These calculated values have been blurred a little, so none is exact

{"formula": "ferroelectric orthorhombic hafnium dioxide", "case": "oxygen vacancy adjacent to an oxygen vacancy", "xc": "approximate HSE06", "transition level (-4/-2) above Ev [eV]": 4.97}